Formula & Method & Remark & Static dielectric constant \\
\hline
a-Zn0.56In0.35Hf0.09Ox & ML-r2SCAN & a learned potential made the glass & 15.2 \\
amorphous Ga51Si34Ge15 oxide & ML-r2SCAN & a learned potential made the glass & 7.32 \\
amorphous silicon germanium oxide (Ge/(Si+Ge) = 0.07) & ML-r2SCAN & a learned potential made the glass & 3.86 \\
a-Te0.46Si0.36Pb0.18Ox & ML-r2SCAN & a learned potential made the glass & 13.8 \\
a-Hf-Al-Ba-O-N (cation ratio Hf:Al:Ba = 68:19:13, N/(N+O) = 0.09) & ML-r2SCAN & a learned potential made the glass & 16.6 \\
amorphous Ti65Ca35 oxynitride with 35% N & ML-r2SCAN & a learned potential made the glass & 23.8 \\
a-Si0.35Ti0.33La0.32Ox & ML-r2SCAN & a learned potential made the glass & 16.2 \\
amorphous Si60P23Al17 oxide & ML-r2SCAN & a learned potential made the glass & 4.14 \\
a-Zn-In-Sn-O (cation ratio Zn:In:Sn = 78:12:10) & ML-r2SCAN & a learned potential made the glass & 13.6 \\
amorphous In62Ge38 oxide & ML-r2SCAN & a learned potential made the glass & 13.2 \\
a-B0.42Zr0.27Si0.24Hf0.07Ox & ML-r2SCAN & a learned potential made the glass & 8.3 \\
amorphous Si55Co23La22 oxynitride with 16% N & ML-r2SCAN & a learned potential made the glass & 11.1 \\
amorphous Si58La35B7 oxynitride with 25% N & ML-r2SCAN & a learned potential made the glass & 12.7 \\
amorphous Ta45Al36La19 oxide & ML-r2SCAN & a learned potential made the glass & 15.9 \\
amorphous Hf71La15Ba14 oxide & ML-r2SCAN & a learned potential made the glass & 18.4 \\
a-Nb-B-Al-O-N (cation ratio Nb:B:Al = 58:23:19, N/(N+O) = 0.19) & ML-r2SCAN & a learned potential made the glass & 17.0 \\
a-Cu–Si–H (51 at.% Cu, 42 at.% Si and 7 at.% H, density 2.418 g/cm³) & ML-r2SCAN & a learned potential made the glass & 17.7 \\
a-Ge–As–Te (22 at.% Ge, 57 at.% As and 21 at.% Te) & ML-r2SCAN & a learned potential made the glass & 19.8 \\
a-Si0.72Sn0.23W0.05Ox & ML-r2SCAN & a learned potential made the glass & 5.55 \\
amorphous Al54Fe24Sn22 oxide & ML-r2SCAN & a learned potential made the glass & 11.4 \\
a-Si–N–O–H (60 at.% Si, 12 at.% N, 8 at.% O and 20 at.% H, density 2.303 g/cm³) & ML-r2SCAN & a learned potential made the glass & 11.8 \\
a-Zr-Hf-Sc-O-N (cation ratio Zr:Hf:Sc = 65:20:15, N/(N+O) = 0.49) & ML-r2SCAN & a learned potential made the glass & 27.9 \\
amorphous Ge33P10Sn9Se48 & ML-r2SCAN & a learned potential made the glass & 22.0 \\
amorphous Zr59Ni24Al17 oxide & ML-r2SCAN & a learned potential made the glass & 19.4 \\